## HfNiBi$_3$Ru$_3$ (space group Cm)
ML-r2SCAN results
absolute spin polarisation at the Fermi level: 2.0 %

## In$_4$CoPdSe$_6$ (space group P2$_1$/c)
ML-r²SCAN+rVV10 results
product of resistivity and electron mean free path along the least favourable axis: 310 ×10⁻¹⁶ Ω m²

## ScZrSnC (space group Pmmm)
ML-r2SCAN results
product of resistivity and electron mean free path along the least favourable axis: 53 ×10⁻¹⁶ Ω m²

## TaVHf$_6$ (space group Cmmm)
ML-r2SCAN results
imaginary part of the interband dielectric function at 1.25 eV: 33.9

## KHo(CO$_3$)$_2$ (space group C2/c)
ML-r²SCAN shifted to the HSE06 gap results
birefringence (λ = 589 nm): 0.125

## Mo2AsSb (space group Imm2)
ML-r2SCAN results
stiffness coefficient c$_{13}$: 115 GPa

## Ca$_2$(Se$_2$O$_5$)(SeO$_3$) (space group P-1), nitrogen atom occupying an oxygen lattice site, in the growth that favours it most
ML-r²SCAN with HSE06 band edges results
remark: further charges may be stable
formation energy E$_f$ of the defect with charge +1 for a Fermi level at the top of the valence band: 2.13 eV

## Zr$_4$CoH$_{12}$Rh$_3$ (space group Cmcm)
ML-r2SCAN results
crystal binding energy relative to isolated atoms: 4.08 eV/atom

## Zn$_2$ScRh$_3$ (space group P-3m1)
ML-r2SCAN results
mass per unit volume: 9.4 g/cm3

## Sn$_2$SiSe$_6$ (space group C2/c)
ML-r²SCAN+rVV10 and r²SCAN results
binding energy of the hole polaron: 27.6 meV

## Ni(111) deposited on Ti-terminated Ti$_2$GaC(0001)
ML-r²SCAN+rVV10 results
remark: this method failed a lab check
work of adhesion W$_{ad}$ (at most 2γ_metal): 5.0 J/m2

## Ba$_3$Li$_5$Zn$_3$SnPt$_3$ (space group Cmmm)
ML-r2SCAN results
localized surface plasmon resonance quality factor −ε$_1$/ε$_2$ at 633 nm: 0.38

## BaAl$_3$O$_8$ (space group P-1)
ML-r²SCAN+U results
DOS effective mass m$_d$* of the conduction band: 10.7 mₑ

## Ra$_5$Bi$_2$O$_{10}$ (space group Cc)
ML-r2SCAN results
F$_{vib}$(50 K): 42.4 meV/atom

## V$_2$ScCoIr$_2$Al$_2$ (space group P-4m2)
ML-r2SCAN results
reflectivity for light of wavelength 550 nm: 51.2 %

## Y$_3$NiPd$_2$Ga$_3$ (space group P-62m)
ML-r2SCAN results
stiffness coefficient c$_{33}$: 126 GPa